# Learned estimates of DFT results for materials that may not exist (not calculations)

Q: What does ML-HSE06 give for the (110) surface of Ag2CrS4 (Ama2) (from the bulk band edges)?
A: The ionization energy is 6.20 eV.